Machine-learning estimates, not calculations

| compound | method | remark | result |
|---|---|---|---|
| Pb(100) [Fm-3m]/HfSi2(001) [Cmcm] interface | estimated r2SCAN+rVV10 | - | interface separation energy 1.34 J/m2 |
| YZn(110) [Pm-3m]/AlNbO4(001) [C2/m] interface | estimated r2SCAN+rVV10 | this method failed a lab check: work of separation | interface separation energy 1.26 J/m2 |
| Zr(0001) on top of Mo-terminated rhombohedral MoB2-type MoB2(0001) | estimated r2SCAN+rVV10 | this method has passed no lab check, and failed one on pairs that react | work of interfacial separation per unit area 4.15 J/m2 |
| ZrRu(100) [Pm-3m]/LaBi(100) [Fm-3m] interface | estimated r2SCAN+rVV10 | - | interface separation energy 3 J/m2 |
| Pnnm CrB4(001) on Pnnm PtO2(100) | estimated r2SCAN+rVV10 | this method failed a lab check: work of separation | interface separation energy 4.58 J/m2 |
| CrB4(100) [Pnnm]/YOF(0001) [R-3m] interface | estimated r2SCAN+rVV10 | this method failed a lab check: work of separation | interface separation energy 1.15 J/m2 |
| Ga(001) [Cmce]/Ir3Si4(100) [Pnma] interface | estimated r2SCAN+rVV10 | - | interface separation energy 2.16 J/m2 |
| Nb(110) [Im-3m]/LaCuO3(10-14) [R-3c] interface | estimated r2SCAN+rVV10 | - | interface separation energy 5.76 J/m2 |